Machine-learning estimates, not calculations

ML-r2SCAN+rVV10 gives the Nb5Se4(110)/MnAs(10-10) interface a work of separation of 0.81 J/m².
ML-r2SCAN+rVV10 predicts that Pnma IrGe(001) on C2/m Nb6C5(11-1) has a work of separation of 3.47 J/m².
ML-r2SCAN+rVV10 predicts that the ZrRu(100)/AuSn(10-11) interface has a work of separation of 3.23 J/m².
ML-r2SCAN+rVV10 gives the Co2MnGa(100)/LaOS(201) interface (remark: this method failed a lab check: work of separation) a work of separation of 1.91 J/m².
ML-r2SCAN+rVV10 predicts that the PdSi(011)/LiF(100) interface (remark: this method failed a lab check: work of separation) has a work of separation of 0.35 J/m².
ML-r2SCAN+rVV10 gives the Fe2P-type Pd2Si(11−21)/Li(110) interface (remark: this method has passed no lab check, and failed one on pairs that react) a work of separation of 2.29 J/m².
ML-r2SCAN+rVV10 predicts that the NbPd3(112)/Ca(110) interface has a work of separation of 2.33 J/m².
ML-r2SCAN+rVV10 predicts that P3121 IrGe4(10-11) on I-42m Cu2HgSiTe4(001) (remark: this method failed a lab check: work of separation) has a work of separation of 0.82 J/m².
ML-r2SCAN+rVV10 gives the NaBr(100)/CaIn2P2(10-10) interface a work of separation of 0.33 J/m².
ML-r2SCAN+rVV10 gives the Co2FeAl(111)/AgCuS(001) interface (remark: this method failed a lab check: work of separation) a work of separation of 2.91 J/m².
ML-r2SCAN+rVV10 predicts that P-31m Ta2N(0001) on R-3m Ti8C5(0001) has a work of separation of 6.3 J/m².
ML-r2SCAN+rVV10 gives the Ti5Al2C3(0001)/LuIr2(110) interface a work of separation of 5.01 J/m².
ML-r2SCAN+rVV10 predicts that the Ti5Si4(001)/MgSe2(100) interface (remark: this method failed a lab check: work of separation) has a work of separation of 2.75 J/m².
ML-r2SCAN+rVV10 predicts that the YGe(001)/TiC(100) interface has a work of separation of 1.73 J/m².
ML-r2SCAN+rVV10 predicts that the AlP(110)/ScAlN2(110) [wurtzite (10-10)] interface has a work of separation of 1.43 J/m².
ML-r2SCAN+rVV10 gives the Rh2S3(001)/Sc2Te3(001) interface a work of separation of 1.04 J/m².